Estimated by a model fitted to DFT

## Mg2Si(111) on an YCuS2(001) substrate
ML-r2SCAN+rVV10 results
ideal work of separation: 0.71 J m-2

## Fm-3m TiN(100) on P4/mmm TiAl(101)
ML-r2SCAN+rVV10 results
ideal work of separation: 1.96 J m-2